Surrogate-model predictions

compound & method & remark & work of separation [J m⁻²] \\
\hline
Fm-3m Ir2P(110) on F-43m GaAs(100) & ML-r²SCAN+rVV10 & this method failed a lab check: work of separation & 2.8 \\
cubic MnO(100) grown on orthorhombic PtGeSe(010) & ML-r²SCAN+rVV10 & - & 0.8 \\
L10 NbIr(100) grown on tetragonal CrO₂(100) & ML-r²SCAN+rVV10 & - & 3.9 \\
Pm-3m YAg(110) on P63/mmc Zn(0001) & ML-r²SCAN+rVV10 & - & 2.1 \\
R-3m NaErS2(10-14) on I-42d CaGeN2(001) & ML-r²SCAN+rVV10 & - & 1.2 \\
cubic LuMg(110) grown on cubic Ir(111) & ML-r²SCAN+rVV10 & - & 4.6 \\
Ag(001) on HfSi(210) (FeB structure) & ML-r²SCAN+rVV10 & this method has passed no lab check, and failed one on pairs that react & 2.2 \\
orthorhombic ZrTe₅(021) grown on fcc Au(111) & ML-r²SCAN+rVV10 & - & 0.8 \\
cubic Mo₃Ge(110) grown on cubic Pd₁₆S₇(110) & ML-r²SCAN+rVV10 & - & 4 \\
Pmn21 Cu2MgSiS4(010) on Pnma Cd2GeAs4(100) & ML-r²SCAN+rVV10 & - & 0.6 \\
Pu2C3-type Y₂C₃(100) grown on cubic ScF₃(100) & ML-r²SCAN+rVV10 & this method failed a lab check: work of separation & 1.6 \\
tetragonal Ti₅Si₄(101) grown on cubic YNiBi(110) & ML-r²SCAN+rVV10 & this method failed a lab check: work of separation & 2.4 \\
Fm-3m Al(111) on P4/mbm Hf3Ge2(100) & ML-r²SCAN+rVV10 & - & 2.8 \\
fcc Ni(100) grown on orthorhombic Zr₂Se(110) & ML-r²SCAN+rVV10 & - & 4 \\
Pm-3m FeCo(110) on I4/mmm Th2N2Te(101) & ML-r²SCAN+rVV10 & this method failed a lab check: work of separation & 1.4 \\
Pm-3m MgAg(100) on P21/c La2SiO5(010) & ML-r²SCAN+rVV10 & this method failed a lab check: work of separation & 0.9 \\
R-3m PdCoO2(01-15) on I4/mcm KInTe2(100) & ML-r²SCAN+rVV10 & this method failed a lab check: work of separation & 1.1 \\
bcc Cr(100) grown on rhombohedral KNdTe₂(101̄1) & ML-r²SCAN+rVV10 & this method failed a lab check: work of separation & 0.8 \\
bcc Li(110) grown on cubic InAs(110) & ML-r²SCAN+rVV10 & this method failed a lab check: work of separation & 1.6 \\
Pnma TiB(001) on P6/mmm HfB2(10-11) & ML-r²SCAN+rVV10 & - & 4 \\
cubic Li₂S(110) grown on rhombohedral RbTmS₂(0001) & ML-r²SCAN+rVV10 & - & 0.2 \\
tetragonal NbPd₃(001) grown on tetragonal TiSb₂(110) & ML-r²SCAN+rVV10 & - & 3.1 \\
bcc Li(110) grown on orthorhombic BaSiO₃(001) & ML-r²SCAN+rVV10 & this method failed a lab check: work of separation & 0.7 \\
kagome CoSn(202̄1) grown on orthorhombic Mo₂C(010) & ML-r²SCAN+rVV10 & - & 3.5 \\